At the ML-r²SCAN shifted to the HSE06 gap level, LiTiMoS4 (lithium titanium molybdenum sulfide) (space group Imma, #74) shows a birefringence at 589 nm of 0.63.
At the ML-r²SCAN level, ScZr2B4N (space group R3m) shows a volume of 10.6 Å³ per atom.
According to ML-r²SCAN, TiPt6Sb (space group P4/mmm) has an interband ε2 (5 eV) of 8.6.
At the ML-r²SCAN with HSE06 band edges level, hydrogen at an interstitial site in LaYF6 (lanthanum yttrium fluoride) (space group P63/m, #176) (remark: further charges may be stable) shows a transition level below conduction band (0/-1) of 3.18 eV.
At the ML-r²SCAN+U level, Gd2Mg2V2O9 (gadolinium magnesium vanadium oxide) (space group P1, #1) shows a lead of parallel spins over the best other order of -3 meV per magnetic atom.
According to ML-r²SCAN+rVV10, the SrHfO3 (001)/Ti (0001) interface has a spacing of 1.16 Å.
At the ML-r²SCAN level, MnSc2CoS5 (manganese scandium cobalt sulfide) (space group I4/mcm, #140) shows a hole mass (in the ab plane) of 1.80 m_e.
At the ML-r²SCAN+rVV10 level, VW3Se8 (vanadium tungsten selenide) (space group P-6m2, #187) shows a hydrostatic bulk modulus of 35 GPa.
At the ML-r²SCAN shifted to the HSE06 gap+SOC level, UNa2O2Cl4 (space group C2/m, #12) shows an onset of direct absorption at 10 per μm of 4.48 eV.
According to ML-r²SCAN+rVV10, intermetallic Y2LaMg (space group Immm, #71) has an elastic constant (C11) of 66 GPa.
According to ML-r²SCAN+rVV10, Rb2PbSnBr6 (rubidium lead tin bromide) (space group R-3, #148) has an electron mass (in the ab plane) of 0.42 m_e.
According to ML-r²SCAN, PbHfO4 (space group I41/a) has a hole density of states mass of 8.8 m_e.